# A fitted model's guesses for possibly hypothetical materials

compound; method; remark; valence offset (film less substrate) [eV]
hexagonal tungsten disulfide (0001)/rock-salt thulium nitride (100); ML-r²SCAN+rVV10 with HSE06 band edges; 4f levels left out; -0.80
P63/mmc CaIn2P2(0001) on P63/mmc InSe(0001); ML-r²SCAN+rVV10 with HSE06 band edges; -; 0.90
P-3m1 SrMg2Sb2(10-11) on P63/mmc MoS2(0001); ML-r²SCAN+rVV10 with HSE06 band edges; -; 1.24
P4/nmm LaOCl(001) on P-4m2 CdZnTe2(100) [zincblende (110)], fit 2; ML-r²SCAN+rVV10 with HSE06 band edges; -; -2.65
monoclinic zinc metasilicate (110)/stannite Cu2CdSnTe4(103); ML-r²SCAN+rVV10 with HSE06 band edges; -; -3.58
P-3m1 BaMg2Sb2(0001) on Fm-3m Cs2ZrCl6(111); ML-r²SCAN+rVV10 with HSE06 band edges; -; 4.46
rhombohedral MgPSe3(0001)/titanium dioxide (100) (P42/mnm); ML-r²SCAN+rVV10 with HSE06 band edges; -; 1.67
monoclinic AlGa3N4(010) [wurtzite (11-20)]/γ-AgI(100); ML-r²SCAN+rVV10 with HSE06 band edges; -; -0.69
monoclinic yttrium disilicate (010)/cubic cadmium sulfide (111)A; ML-r²SCAN+rVV10 with HSE06 band edges; -; -1.53
cubic SiC2N4(100)/cuprite cuprous oxide (110); ML-r²SCAN+rVV10 with HSE06 band edges; -; -1.81
ferroelectric orthorhombic zirconia(100)/sillenite Bi12GeO20(100); ML-r²SCAN+rVV10 with HSE06 band edges; -; -0.84
hexagonal beryllium oxide (10-10)/cubic calcium oxide (100); ML-r²SCAN+rVV10 with HSE06 band edges; -; -1.50